Surrogate-model predictions for materials that may not exist (not first-principles results):

Sc7O2Te2 in P6_3mc, neutral V_Te center, tellurium chemical potential at its upper limit; ML-r²SCAN; energy of formation 3.4 eV